A fitted model's guesses (not simulated directly)

Cr3Sb5O16 (Cc)
functional: ML-r2SCAN meta-GGA
hole mass: 14 m_e